Surrogate-model predictions

compound & system & method & migration barrier [eV] \\
\hline
tetragonal zirconium dioxide & Fe_i diffusion, net charge 0 & ML-predicted r2SCAN & 1.49 \\